Output of a DFT surrogate for known or invented materials (not simulated directly).

[ML-r²SCAN] Ta3GaGe4As in C2, (201) surface: E_surf = 1.42 J/m^2
[ML-r²SCAN+U] dimanganese diphosphate in P21/c, (001) slab: E_surf = 0.73 J/m^2